Machine-learning estimates, not calculations

We ran estimated HSE06 on the Mg_Hf-Si_O pair in monoclinic HfO2 and found that its binding energy (positive if they attract) (Mg_Hf(-2) + Si_O(0) → Mg_Hf–Si_O(-2)) is 0.81 eV.
We ran estimated HSE06 on an iron atom at an interstitial site beside a beryllium interstitial in wurtzite GaN and found that its neutral complex dissociation energy is 0.6 eV.
When Sn on Al's site next to interstitial H in α-Al2O3 is calculated with ML-predicted HSE06, the energy released by the reaction Sn_Al(+1) + H_i(+1) → Sn_Al–H_i(+2) is -0.33 eV.
When the C_i defect with substitutional La on the C site as its nearest neighbour in C (Fd-3m) is calculated with ML-HSE06, the Fermi-level-dependent binding energy at the conduction band's bottom is 2.14 eV.
When F at an interstitial site immediately neighbouring an interstitial H atom in monoclinic Ga2O3 is calculated with estimated HSE06, the binding energy for F_i(-1) + H_i(+1) → F_i–H_i(0) is 0.97 eV.
We ran estimated HSE06 on a Na atom at an interstitial site beside Ga substituting for C in 4H-SiC and found that its reaction energy gain for Ga_C(0) + Na_i(+1) → Ga_C–Na_i(+1) is 0.47 eV.
We ran estimated HSE06 on the In-on-B substitution and substitutional Cu on the B site side by side in c-BN and found that its association energy for Cu_B(0) + In_B(0) → Cu_B–In_B(0) is 0.57 eV.
When Ga on the In site adjacent to vanadium in an interstitial position in c-In₂O₃ is calculated with ML-predicted HSE, the E_bind (energy released on pairing) for EF at midgap is 0.55 eV.
We ran surrogate HSE06 on an extra, interstitial H atom paired with an extra, interstitial N atom in α-quartz SiO2 and found that its reaction energy gain for H_i(+1) + N_i(0) → H_i–N_i(+1) is 1.15 eV.